According to ML-DFT (r2SCAN), a Mo<sub>3</sub>Si contact on 4H-SiC(000-1) has an interface energy of 2.21 J/m². According to ML-DFT (r2SCAN), Rh4CoAl3 (R-3m) has a plasma frequency of 3.52 eV. At the ML-DFT (r2SCAN) level, a (100) slab of TaZn<sub>3</sub> (No. 221) shows a work function of 4.23 eV. According to ML-DFT (r2SCAN), a neutral vacant selenium site (VSe) in Zn<sub>3</sub>Te<sub>2</sub>Se (No. 9) (selenium-rich environment) has a formation energy of 3.86 eV. At the ML model of a learned potential level, Al<sub>0.6</sub>Mg<sub>0.25</sub>Si<sub>0.1</sub>Ti<sub>0.05</sub>O<sub>1.45</sub> glass shows a density of 2.84 g/cm³. At the ML-DFT (r2SCAN) level, MgRu4Ga11 (P2/m) shows an estimated band gap of 0.00 eV. According to ML-r2SCAN+rVV10, Ba<sub>2</sub>Sn<sub>2</sub>TeSe<sub>3</sub>S (No. 10) has a mean lattice thermal conductivity with one isotope of each element at 300 K by the Boltzmann equation in r2SCAN of 0.72 W/(m K). At the ML-r2SCAN+rVV10 level, C<sub>8</sub>N<sub>4</sub>S<sub>3</sub> (No. 14) shows a formation energy of 0.26 eV per atom.